Machine-learning estimates, not calculations

Ag on Al's site next to Y on Al's site in wurtzite AlN was studied in surrogate HSE06, where its binding energy of the pair in charge state 0 equals 0.21 eV. Within ML-predicted HSE06, a nearest-neighbor pair of Ti substituting for Si and substitutional In on the Si sublattice in 4H-SiC is found to have a charge-neutral pair binding energy of 0.04 eV. Within ML-HSE06, a single Lu atom replacing Hf immediately neighbouring a single Cr interstitial in HfO2 (space group Pca21) is found to have a binding energy (positive if they attract) (Lu_Hf(-1) + Cr_i(0) → Lu_Hf–Cr_i(-1)) of 0.2 eV. A Sc_Zn substitution beside substitutional iron on the zinc sublattice in wurtzite ZnO was studied in estimated HSE06, where its neutral-state association energy equals 0.12 eV.